At the ML-r²SCAN level, potassium molybdenum selenide (K₂Mo₂Se₇) (space group P1̄) shows a modulus of rigidity of 8.2 GPa. At the ML-r²SCAN level, intermetallic Y₂FeCoAu₄ (space group I4mm) shows a modulus of rigidity of 34.1 GPa. According to ML-HSE06, a selenium atom occupying an antimony lattice site in Al3 Ge2 O14 Sb1 Sr3 (space group P321) (remark: further charges may be stable) has a (+1/0) thermodynamic transition level above the valence band edge of 3.21 eV. According to ML-r²SCAN, Sc4SnGaC2 (space group P-6m2) has an estimated band gap Eg of 0.00 eV.